ML-r²SCAN+rVV10 predicts that a (011)-oriented ThBi3Sb5Te4Se10 surface (space group #14) has an ionization potential of 5.29 eV.